Machine-learning estimates, not calculations

Pnma PtSi(100) on Ibam V6Si5(010)
functional: ML-r2SCAN+rVV10
ideal work of separation: 3.62 J m-2

hexagonal WS2(0001) covered by trigonal SrMg2N2(0001)
functional: ML-r2SCAN+rVV10
ideal work of separation: 0.54 J m-2

hexagonal Ti2GaC(10-10) covered by fcc Pd(110)
functional: ML-r2SCAN+rVV10
ideal work of separation: 3.34 J m-2

P63/mmc Tm(10-10) on P4/nmm PrOI(001)
functional: ML-r2SCAN+rVV10
remark: this method failed a lab check: work of separation
ideal work of separation: 0.61 J m-2

Im-3m W(110) on R-3m TlSbTe2(10-14)
functional: ML-r2SCAN+rVV10
remark: this method failed a lab check: work of separation
ideal work of separation: 2.36 J m-2

rock salt-type TiN(110) with a CuAu(101) overlayer
functional: ML-r2SCAN+rVV10
remark: this method has passed no lab check, and failed one on pairs that react
ideal work of separation: 2.59 J m-2

hexagonal Zr5Al3C(10-10) covered by hexagonal CuS(0001)
functional: ML-r2SCAN+rVV10
ideal work of separation: 2.98 J m-2

Pm-3m LaPb3(110) on Fm-3m ZrO2(110)
functional: ML-r2SCAN+rVV10
remark: this method failed a lab check: work of separation
ideal work of separation: 1.51 J m-2

cubic Ir(111) covered by rhombohedral Ni3C(11-23)
functional: ML-r2SCAN+rVV10
ideal work of separation: 4.76 J m-2

cubic PbS(111) covered by orthorhombic Ba2ZnBi2(110)
functional: ML-r2SCAN+rVV10
ideal work of separation: 0.7 J m-2

tetragonal ZnCN2(100) covered by TiO2(100) [P42/mnm]
functional: ML-r2SCAN+rVV10
ideal work of separation: 0.46 J m-2

cubic LaZn(100) covered by fcc Cu(100)
functional: ML-r2SCAN+rVV10
ideal work of separation: 3.02 J m-2

tetragonal TiAlN2(110) [rock salt (100)] covered by cubic LaZn(100)
functional: ML-r2SCAN+rVV10
ideal work of separation: 1.57 J m-2

hexagonal Ta4AlC3(0001) covered by cubic HoTl(110)
functional: ML-r2SCAN+rVV10
ideal work of separation: 3.1 J m-2

cubic YMg(110) covered by hexagonal AuSn(10-11)
functional: ML-r2SCAN+rVV10
ideal work of separation: 2.37 J m-2

monoclinic ZrSe3(001) covered by tetragonal LaOBr(001)
functional: ML-r2SCAN+rVV10
ideal work of separation: 0.19 J m-2